Estimated by a model fitted to DFT

formula; functional; remark; ideal work of separation [J/m²]
film of Pm-3m ThRh3(100) on Pm-3m ZrRu(100); ML-estimated r2SCAN+rVV10; -; 5.57
film of P63/mmc Hf(10-11) on R-3m PdCoO2(01-12); ML-estimated r2SCAN+rVV10; -; 4.44
film of P6422 TaSi2(0001) on P63/mmc MnTe(10-12); ML-estimated r2SCAN+rVV10; this method failed a lab check: work of separation; 1.59
F-43m ScAuSn(110) on Pnma LaGaO3(001); ML-estimated r2SCAN+rVV10; -; 1.63
film of Fm-3m Cu(100) on I4/mmm ZrAl3(101); ML-estimated r2SCAN+rVV10; -; 3.2
F-43m BN(100) on R-3m CaCN2(01-12); ML-estimated r2SCAN+rVV10; -; 1.81
film of P42/mnm TaO2(101) on I4/mmm HfH2(101); ML-estimated r2SCAN+rVV10; -; 1.97
Sr(111) on MoC(10−11) (tungsten carbide structure); ML-estimated r2SCAN+rVV10; this method has passed no lab check, and failed one on pairs that react; 2.05
F-43m ErAuSn(110) on I-42d ZnGeAs2(110); ML-estimated r2SCAN+rVV10; -; 1.61
Pm-3m RuAl(110) on Fm-3m YSb(100); ML-estimated r2SCAN+rVV10; -; 2.31
P4/mbm KAlF4(102) on Pnma SnSe(100); ML-estimated r2SCAN+rVV10; -; 0.2
Pnnm CaCl2(110) on P42/mnm MnF2(101); ML-estimated r2SCAN+rVV10; -; 0.61